Estimates for ideal, clean interfaces

{"formula": "Pnma Pt2Ge3(001)/Pmmn Cu3Sn(001)", "xc": "ML-r²SCAN+rVV10", "W_sep [J/m2]": 1.69}